{"compound": "orthorhombic Li₄Ag₂Hg₃Br₁₂", "space_group": "Cmme", "method": "ML-r2SCAN with spin–orbit coupling", "valence-band linear Rashba/Dresselhaus spin-splitting coefficient [eV Å]": 0.0000}
{"compound": "monoclinic RbNaSnSe₂", "space_group": "C2/m", "method": "ML-r2SCAN with spin–orbit coupling", "valence-band linear Rashba/Dresselhaus spin-splitting coefficient [eV Å]": 0.0000}
{"compound": "tetragonal CsTlAg₂I₄", "space_group": "P4/mcc", "method": "ML-r2SCAN with spin–orbit coupling", "valence-band linear Rashba/Dresselhaus spin-splitting coefficient [eV Å]": 0.0000}
{"compound": "Sr3Hf2ThN6", "space_group": "C2/m", "method": "ML-r2SCAN with spin–orbit coupling", "valence-band linear Rashba/Dresselhaus spin-splitting coefficient [eV Å]": 0.0000}
{"compound": "triclinic C₉H₁₁Cl₃O₂S", "space_group": "P1̄", "method": "ML-r2SCAN with spin–orbit coupling", "valence-band linear Rashba/Dresselhaus spin-splitting coefficient [eV Å]": 0.0000}
{"compound": "rhombohedral BaTiF₆ (barium hexafluorotitanate)", "space_group": "R3̄", "method": "ML-r2SCAN with spin–orbit coupling", "valence-band linear Rashba/Dresselhaus spin-splitting coefficient [eV Å]": 0.0000}
{"compound": "triclinic LiAc₂HfAuS₆", "space_group": "P1̄", "method": "ML-r2SCAN with spin–orbit coupling", "valence-band linear Rashba/Dresselhaus spin-splitting coefficient [eV Å]": 0.0000}
{"compound": "HgTa2S6", "space_group": "C2/m", "method": "ML-r2SCAN with spin–orbit coupling", "valence-band linear Rashba/Dresselhaus spin-splitting coefficient [eV Å]": 0.0000}
{"compound": "tetragonal FrLiZnTe₂", "space_group": "I422", "method": "ML-r2SCAN with spin–orbit coupling", "valence-band linear Rashba/Dresselhaus spin-splitting coefficient [eV Å]": 0.1289}
{"compound": "rhombohedral Na₇TlBr₈Cl₂", "space_group": "R3m", "method": "ML-r2SCAN with spin–orbit coupling", "valence-band linear Rashba/Dresselhaus spin-splitting coefficient [eV Å]": 0.0888}
{"compound": "rhombohedral Ca₃In₂(SeO₃)₆", "space_group": "R3̄c", "method": "ML-r2SCAN with spin–orbit coupling", "valence-band linear Rashba/Dresselhaus spin-splitting coefficient [eV Å]": 0.0000}
{"compound": "orthorhombic Zn₂BeN₂", "space_group": "Ibam", "method": "ML-r2SCAN with spin–orbit coupling", "valence-band linear Rashba/Dresselhaus spin-splitting coefficient [eV Å]": 0.0000}
{"compound": "triclinic P₁₃H₁₂AgN₃O₃", "space_group": "P1̄", "method": "ML-r2SCAN with spin–orbit coupling", "valence-band linear Rashba/Dresselhaus spin-splitting coefficient [eV Å]": 0.0000}
{"compound": "LiYMo2O8", "space_group": "I-4", "method": "ML-r2SCAN with spin–orbit coupling", "valence-band linear Rashba/Dresselhaus spin-splitting coefficient [eV Å]": 0.0605}
{"compound": "monoclinic Sn₃GeS₅", "space_group": "P2₁", "method": "ML-r2SCAN with spin–orbit coupling", "valence-band linear Rashba/Dresselhaus spin-splitting coefficient [eV Å]": 0.0882}
{"compound": "orthorhombic Ba₈SrCa₇Se₁₆", "space_group": "Pnma", "method": "ML-r2SCAN with spin–orbit coupling", "valence-band linear Rashba/Dresselhaus spin-splitting coefficient [eV Å]": 0.0000}
{"compound": "monoclinic KCu₃S₂", "space_group": "C2/m", "method": "ML-r2SCAN with spin–orbit coupling", "valence-band linear Rashba/Dresselhaus spin-splitting coefficient [eV Å]": 0.0000}
{"compound": "orthorhombic Ni₃(OH)₂F₄", "space_group": "Pnnm", "method": "ML-r2SCAN with spin–orbit coupling", "valence-band linear Rashba/Dresselhaus spin-splitting coefficient [eV Å]": 0.0000}
{"compound": "triclinic C₇H₁₀NO₅As", "space_group": "P1̄", "method": "ML-r2SCAN with spin–orbit coupling", "valence-band linear Rashba/Dresselhaus spin-splitting coefficient [eV Å]": 0.0000}
{"compound": "trigonal SrAcAsH₂", "space_group": "P3̄", "method": "ML-r2SCAN with spin–orbit coupling", "valence-band linear Rashba/Dresselhaus spin-splitting coefficient [eV Å]": 0.0000}
{"compound": "monoclinic K₂RuO₂F₄", "space_group": "C2/m", "method": "ML-r2SCAN with spin–orbit coupling", "valence-band linear Rashba/Dresselhaus spin-splitting coefficient [eV Å]": 0.0000}
{"compound": "monoclinic Ag₂RuF₆", "space_group": "P2₁/c", "method": "ML-r2SCAN with spin–orbit coupling", "valence-band linear Rashba/Dresselhaus spin-splitting coefficient [eV Å]": 0.0000}
{"compound": "monoclinic RbLiNaBP₂", "space_group": "C2/m", "method": "ML-r2SCAN with spin–orbit coupling", "valence-band linear Rashba/Dresselhaus spin-splitting coefficient [eV Å]": 0.0000}
{"compound": "triclinic C₂₄H₂₂Zr₄O₆", "space_group": "P1̄", "method": "ML-r2SCAN with spin–orbit coupling", "valence-band linear Rashba/Dresselhaus spin-splitting coefficient [eV Å]": 0.0000}
{"compound": "monoclinic Rb₂Si₂Se₅", "space_group": "C2/c", "method": "ML-r2SCAN with spin–orbit coupling", "valence-band linear Rashba/Dresselhaus spin-splitting coefficient [eV Å]": 0.0000}
{"compound": "orthorhombic Ca₃Al₂N₄", "space_group": "Pnna", "method": "ML-r2SCAN with spin–orbit coupling", "valence-band linear Rashba/Dresselhaus spin-splitting coefficient [eV Å]": 0.0000}
{"compound": "Ca2Mg4InBN6", "space_group": "P31m", "method": "ML-r2SCAN with spin–orbit coupling", "valence-band linear Rashba/Dresselhaus spin-splitting coefficient [eV Å]": 0.0569}
{"compound": "tetragonal MgCu₂Hg₂Ge₂S₆", "space_group": "I4̄", "method": "ML-r2SCAN with spin–orbit coupling", "valence-band linear Rashba/Dresselhaus spin-splitting coefficient [eV Å]": 0.1287}
{"compound": "monoclinic Gd₂MgPtO₆", "space_group": "P2₁/c", "method": "ML-r2SCAN with spin–orbit coupling", "valence-band linear Rashba/Dresselhaus spin-splitting coefficient [eV Å]": 0.0000}
{"compound": "monoclinic GdCdAtH₄N₂O₅", "space_group": "P2₁/m", "method": "ML-r2SCAN with spin–orbit coupling", "valence-band linear Rashba/Dresselhaus spin-splitting coefficient [eV Å]": 0.0000}
{"compound": "monoclinic FrAg₃TeS", "space_group": "C2/m", "method": "ML-r2SCAN with spin–orbit coupling", "valence-band linear Rashba/Dresselhaus spin-splitting coefficient [eV Å]": 0.0000}
{"compound": "CaTa4V2O15", "space_group": "Pbca", "method": "ML-r2SCAN with spin–orbit coupling", "valence-band linear Rashba/Dresselhaus spin-splitting coefficient [eV Å]": 0.0000}